According to ML-r²SCAN+rVV10 with HSE06 band edges, monolayer BiOCl on Tl(0001) (remark: this method failed a lab check) has an electron barrier of -0.42 eV.
At the ML-r²SCAN+D3 level, glassy Ga13Ge28As20Sb17Se22 (at.%) (remark: a learned potential made the glass) shows a predicted gap without tail states of 1.28 eV.
According to ML-RPBE, the Tl2MoSe4 (010) surface [Pma2, No. 28] has an adsorption energy of O by RPBE of 1.85 eV.
According to ML-DFT-r2SCAN, Na14Cd2O9 [P-3, No. 147] (at 300 K) has an isotopically pure lattice thermal conductivity of 2.63 W/(m K).
At the ML-r²SCAN+rVV10 level, amorphous As38Ge20Te42 (remark: a learned potential made the glass) shows a Young's modulus of 23.4 GPa.
According to ML-DFT-HSE06, CaAsSe2F [P4/nmm] has a predicted band gap of 0.23 eV.
According to ML-DFT-HSE06, the (21-30) surface of CaInAsO [P63mc] (from the bulk band edges) has an ionization potential of 4.46 eV.
According to ML-DFT-r2SCAN, glassy Si0.53Al0.19Y0.18Zr0.1O1.19N0.42 (remark: a learned potential made the glass) has a static dielectric constant of 10.2.
At the ML-DFT-r2SCAN level, Pt5Ga3 [Cmmm] shows a shear modulus of 55 GPa.
According to ML-r²SCAN+rVV10, Ca(001) on NbSi2(11−21) (C40 structure) (remark: this method failed a lab check) has a work of separation of 1.88 J/m².
According to ML-r²SCAN+rVV10, amorphous Ta54Y46 oxide (remark: a learned potential made the glass) has a Young's modulus of 105 GPa.
At the ML-r²SCAN with HSE06 band edges level, a Pm_Sr center in Sr2In2O5 [C2/m, No. 12] (remark: further charges may be stable; 4f levels left out) shows a transition level above valence band (0/-1) of 3.32 eV.